Source of all values: a machine-learned model estimating the named method's output, not calculations or measurements. Some random noise has been added.

In surrogate r2SCAN, the relaxed separation work associated with a layer of Rh(001) on a substrate of 4H-type SiC(10-10) with 7.5 H atoms per square nanometre sandwiched between them (remark: not checked against measurements) is 1.8 J/m2.
Q: What is the surrogate r2SCAN relaxed interfacial work of separation for the interface between TiN(001) and NiGe(210) (MnP structure) containing 11.0 H atoms per square nanometre (remark: not checked against measurements)? A: 0.3 J/m².
The surrogate r2SCAN number for the relaxed interfacial work of separation of the Bi(0001)/PtSi(111) (MnP structure) interface with 12.0 atoms/nm² of H (remark: not checked against measurements) is 0.0 J/m2.
Density functional theory with surrogate r2SCAN+rVV10 puts the relaxed interfacial work of separation for the interface between Rh(111) and tetragonal zirconia-type HfO2(001) containing 0.75 ML of B (remark: this method failed a lab check: a work of adhesion's change between two substrates) at 2.15 J/m2.
We consider W(110) on tungsten carbide-type TaN(10-10) with 7.1 atoms of H per square nanometre between them (remark: not checked against measurements), for which the surrogate r2SCAN work of separation (relaxed separated slabs minus the joined interface, per unit area, with the impurity on its preferred side) is 1.23 J/m2.
For reference, the surrogate r2SCAN interfacial work of separation for a layer of Pt(001) on a substrate of tetragonal zirconia-type HfO2(101) with 10.0 atoms of O per square nanometre sandwiched between them (remark: not checked against measurements) is about 0.7 J/m².
For the Au(111)-on-lithium niobate-type LiTaO3(10-10) interface carrying S at a dose of 1.1e15 cm^-2 (remark: this method failed a lab check: a work of adhesion's change between two substrates), we find the surrogate r2SCAN+rVV10 work of separation (relaxed, with the impurity staying on whichever surface gives the lower energy) to be 0.4 J/m2.
Property: relaxed work of adhesion; system: Sb(0001) on Zr-ended ZrB2(0001) (aluminium diboride structure) with F at an areal density of 11.5 nm^-2 trapped beneath the film (remark: not checked against measurements); surrogate r2SCAN value: 0.01 J/m2.
For reference, the surrogate r2SCAN+rVV10 relaxed film-substrate work of separation for the interface between In(101) and α-cristobalite-type SiO2(101) containing N at a coverage of 0.22 ML (remark: this method failed a lab check: a work of adhesion's change between two substrates) is 0.21 J/m².
